Machine-learning estimates, not calculations

We ran estimated r2SCAN on Si-vacancy-assisted migration of Si-site O in 4H-carborundum (q = -2) and found that its migration barrier is 6.14 eV.